# Predictions of a model fitted to DFT for materials that may not exist

| Crystal | Space group | Method | Remark | Result |
|---|---|---|---|---|
| a-La-B-O-N (cation ratio La:B = 68:32, N/(N+O) = 0.5) | - | ML-r²SCAN+rVV10 | a learned potential made the glass | mean bond distance 2.348 Å |
| Mg5Ag4Au intermetallic | P4/mmm, No. 123 | ML-r²SCAN | - | DFT+SOC formation energy -0.30 eV atom⁻¹ |
| scandium zirconium carbide (Sc4Zr2C5) | C2/m, No. 12 | ML-r²SCAN | - | crystal density 4.50 g cm⁻³ |
| Zr2FeAl3 | P63/mmc | ML-r²SCAN | - | smallest principal Drude plasma energy ħω_p 2.11 eV |